Estimates for ideal, clean interfaces

| compound | method | remark | W_sep [J/m²] |
|---|---|---|---|
| bcc Na(111) deposited on hexagonal K3P(10-10) | estimated r²SCAN+rVV10 | this method failed a lab check: work of separation | 0.42 |
| orthorhombic Ag3Sn(100) deposited on fcc Au(100) | estimated r²SCAN+rVV10 | - | 2.24 |